Surrogate-model predictions

When substitutional K on the Mg sublattice next to interstitial C in MgO (Fm-3m) is calculated with surrogate HSE06, the binding energy at E_F = mid-gap is 0.91 eV.
When Nb_Al + V_Al complex in the -1 charge state in α-Al2O3 is calculated with ML-predicted r2SCAN, the migration barrier is 2.76 eV.
We ran ML-estimated HSE06 on a complex of beryllium replacing an indium atom and a H_i interstitial in c-In2O3 (remark: shallow levels aren't counted) and found that its E(+1/0) − E_VBM is 0.69 eV.
When nitrogen at an oxygen site paired with a missing oxygen atom in monoclinic HfO2 is calculated with ML-HSE06, the binding energy (attraction positive) for N_O(+4) + v_O(+2) → N_O–v_O(+6) is -1.09 eV.
When the first-neighbour pair formed by a single Se atom replacing P and Cl substituting for P in zinc-blende GaP is calculated with estimated HSE06, the binding energy (Fermi level at mid-gap) is -0.51 eV.
We ran surrogate HSE06 on C on the O sublattice immediately neighbouring one Sr atom in place of a host La atom in A-type La2O3 and found that its energy lowering upon pairing, C_O(+4) + Sr_La(-1) → C_O–Sr_La(+3) is 0.87 eV.
When the W-on-Zr substitution as a nearest neighbour of the Y-on-Zr substitution in monoclinic ZrO2 is calculated with estimated HSE06 (remark: shallow levels aren't counted), the 0/-1 thermodynamic level below the CBM is 1.47 eV.
When Mg on the Y sublattice as a nearest neighbour of a single O interstitial in bixbyite Y2O3 is calculated with surrogate HSE06, the fixed-charge binding energy for Mg_Y(0) + O_i(0) → Mg_Y–O_i(0) is 0.89 eV.
When interstitial Cl next to interstitial Cu in zinc-blende GaAs (F-43m) is calculated with estimated HSE06 (remark: shallow levels aren't counted), the +2/0 ionization level above the VBM is 0.37 eV.
When a complex of a Ca_Sn substitution and P at an O site in rutile SnO2 is calculated with ML-estimated HSE06, the binding energy (positive if they attract) (Ca_Sn(-2) + P_O(+1) → Ca_Sn–P_O(-1)) is 1.39 eV.
When the first-neighbour pair formed by the B-on-C substitution and Co at an interstitial site in 4H-SiC is calculated with estimated HSE06, the binding energy of the neutral pair is 3.02 eV.
We ran ML-HSE06 on a nearest-neighbor pair of interstitial Mn and Mg substituting for C in diamond and found that its binding energy for E_F pinned at mid-gap is 4.74 eV.